Estimates, from a fitted model

Columns: ML-estimated Debye temperature [K]; ML-estimated formation enthalpy [eV/atom]; ML-estimated volume per atom [Å³]; ML-estimated room-temperature thermal conductivity [W/(m K)]
cubic Ti3Sn13Au4 (Pm-3n), 200 -0.25 22.0 14.5
tetragonal Mn2Sb0.91Bi0.09 (P4/nmm), 220 -0.10 18.29 3.82
Ag5Ru2O12, 190 -0.49 14.59 1.76
Au0.2Pd0.8Te2, 200 -0.26 24.5 13.0
TaAlIr, 290 -0.72 15.45 10.7
Ti0.54Ni0.46, 350 -0.34 13.81 9.0
V5Ge2P, 500 -0.60 13.62 8.7
Al16NbLu3Co5, 460 -0.49 15.58 18.8
YGeIn, 270 -0.66 22.8 17.2
orthorhombic Ir5W3 (Amm2), 420 -0.33 14.58 35.8
Ru0.07Au0.93, 160 0.09 16.72 59
Si3Bi4Ru2S4O28, 330 -1.8 13.17 1.92
Ca4Be2Ge7O20, 480 -2.5 12.14 2.66
Ca3.4Tb0.6Bi3, 190 -1.0 31.6 1.04
MgNbRe, 310 -0.10 17.39 18.0
BaNiSe2 (P4/nmm), 240 -1.3 24.4 1.21
BaCo2, 170 0.14 20.5 8.3
rhombohedral La0.5Tb0.5 (R-3m), 150 -0.06 34.2 9.7
CoAs0.7P0.3, 420 -0.38 12.90 12.5
PSnPd, 270 -0.42 18.33 14.2
In0.0172Nb0.8428CoSb, 370 -0.35 17.67 7.0
Ba2Dy3Ag3Ge4, 250 -0.67 24.6 2.86
PrRuPd, 200 -0.50 18.99 13.1
Mn2InRh, 300 -0.30 15.79 10.4